Machine-learning estimates, not calculations

Formula; Theory; Remark; Work of separation [J/m²]
orthorhombic ZrGe2(010) grown on δ-Ni2Si(001); ML-estimated r²SCAN+rVV10; -; 3.54
cubic Laves phase YNi2(110) grown on orthorhombic TlF(100); ML-estimated r²SCAN+rVV10; this method failed a lab check: work of separation; 1.18